Sc8CAs3S3 [P-1], (011) surface | ML-RPBE | adsorption energy of H by RPBE: -0.58 eV
glassy SnO2-GeO2-TeO2-Ga2O3 (31.6 mol% GeO2, 16.8 mol% TeO2 and 5.3 mol% Ga2O3, balance SnO2) | ML-r2SCAN (remark: a learned potential made the glass) | static dielectric constant: 12.4
film of Sr (111) on IrO2 (100) (rutile structure) | ML-r²SCAN+rVV10 (remark: this method failed a lab check) | work of separation: 3.99 J/m²
Mo5Si3 on β-Ga2O3(-201) | ML-r²SCAN with HSE06 band edges (remark: this method failed a lab check) | electron barrier: 0.07 eV
cubic silver thioarsenite(100) surface [#198] | ML-r2SCAN | ionization potential: 5.61 eV
interface between HfRh3 and BAs (110) | ML-r2SCAN | interface energy: 0.77 J/m²
TiH2 (101) covered by CoB (001), fit 3 | ML-r²SCAN+rVV10 (remark: this method failed a lab check) | work of separation: 3.33 J/m²
a-SiO2/a-HfO2 interface with Ac–Ga oxide interlayer (cation ratio 50:50) | ML-r2SCAN (remark: a learned potential made the glass; this method failed a lab check; the HfO2 is largely crystalline) | threshold shift: -0.366 V
film of NiAl (110) on Y2O3 (110) (bixbyite structure) | ML-r²SCAN+rVV10 with HSE06 band edges | electron barrier: 2.09 eV
Ba4H3C2I3O18 [P1] | ML-r2SCAN | hole mass: 10.6 m_e
glassy Ga7Ge19S62Se12 | ML-r²SCAN+D3 (remark: a learned potential made the glass) | formation energy: -0.22 eV/atom
LaNiSn2 [Cmcm] | ML-r2SCAN | plasma energy in r2SCAN: 3.89 eV